Estimated by a model fitted to DFT

zinc-blende GaP (F-43m), Zr on Ga's site next to interstitial Cu / estimated HSE06 (remark: shallow levels aren't counted) / E_C − ε(0/-1): 0.07 eV
4H-SiC, complex of Si substituting for C and the Ag_C substitutional defect at nearest-neighbour separation / ML-estimated HSE06 (remark: shallow levels aren't counted) / distance of the -2/-3 level below the conduction band: 0.24 eV
Hf0.5Zr0.5O2 in hafnia's polar orthorhombic form, with Hf and Zr in alternate (001) planes, N substituting for O directly beside one O atom in an interstitial position / estimated HSE06 (remark: shallow levels aren't counted) / transition level below conduction band (-1/-3): 2.89 eV